Surrogate-model predictions

Pm-3m ThTe(110) on I-42d AgInSe2(101) | surrogate r2SCAN+rVV10 (remark: this method failed a lab check: work of separation) | work of separation: 1.42 J/m²
PrCd(100) [Pm-3m]/Al(111) [Fm-3m] interface | surrogate r2SCAN+rVV10 | work of separation: 2.07 J/m²
P63/mmc AuSn(10-10) on Cmcm TiSi2(010) | surrogate r2SCAN+rVV10 | work of separation: 2.07 J/m²
R-3m MoB2(10-14) on Pm-3m LaZn(100) | surrogate r2SCAN+rVV10 | work of separation: 3.15 J/m²
R-3m CsICl2(10-11) on F-43m NbRuSb(110) | surrogate r2SCAN+rVV10 | work of separation: 2.16 J/m²
Si3N4(0001) [P63/m]/ZnS(111)A [F-43m] interface | surrogate r2SCAN+rVV10 | work of separation: 1.63 J/m²
KAgO(110) [I4/mmm]/BaMoO4(101) [I41/a] interface | surrogate r2SCAN+rVV10 | work of separation: 0.72 J/m²
TiIr3(100) [Pm-3m]/CuS2(100) [Pa-3] interface | surrogate r2SCAN+rVV10 | work of separation: 3.17 J/m²
ZrNi3(0001) [P63/mmc]/SrSn(010) [Cmcm] interface | surrogate r2SCAN+rVV10 | work of separation: 1.75 J/m²
Ni(001) on top of IrO2(100) | surrogate r2SCAN+rVV10 (remark: this method has passed no lab check, and failed one on pairs that react) | work of separation: 3.46 J/m²
Ag(100) [Fm-3m]/Ni(100) [Fm-3m] interface | surrogate r2SCAN+rVV10 | work of separation: 2.92 J/m²
I41md NbAs(001) on C2/m CoGe(100) | surrogate r2SCAN+rVV10 | work of separation: 3.77 J/m²
Mo(110) on top of anatase-structured TiO2(001) | surrogate r2SCAN+rVV10 (remark: this method failed a lab check: a work of adhesion's change between two substrates) | work of separation: 2.22 J/m²
MnPd(101) [P4/mmm]/Cu3TaS4(110) [P-43m] interface | surrogate r2SCAN+rVV10 (remark: this method failed a lab check: work of separation) | work of separation: 1.54 J/m²
TiSe2(0001) [P-3m1]/Mn2Au(001) [I4/mmm] interface | surrogate r2SCAN+rVV10 | work of separation: 1.49 J/m²
P4/mmm CuAu(101) on R3m GeTe(11-20) | surrogate r2SCAN+rVV10 (remark: this method failed a lab check: work of separation) | work of separation: 1.39 J/m²